Estimates, from a fitted model

BiOBr0.6F0.4 exhibits an ML-estimated band gap of 2.94 eV.
# ML-estimated stiffness coefficient C11 of NiO2.95N0.05 (No. 221): 360 gigapascals
Lab notebook, p. 12: I2O7, ML-estimated static dielectric constant = 8
Ba2Bi0.21As1.79Se5 (No. 4) displays an ML-estimated bandgap of 1.72 eV.